According to ML-r2SCAN+rVV10 shifted to the HSE06 gap, monoclinic FeSr₂ScBr₈ (No. 10) has an onset of direct absorption at 10 per μm of 3.62 eV. According to ML-r2SCAN+rVV10 shifted to the HSE06 gap, monoclinic Ag₂HgSiTe₂Se₂ (No. 5) has an onset of direct absorption at 10 per μm of 2.04 eV. At the ML-r2SCAN shifted to the HSE06 gap level, CsScMo2O8 (P-3m1) shows an onset of direct absorption at 10 per μm of 5.54 eV. At the ML-r2SCAN shifted to the HSE06 gap level, trigonal Rb₃La(AsO₄)₂ (No. 164) shows an onset of direct absorption at 10 per μm of 6.76 eV.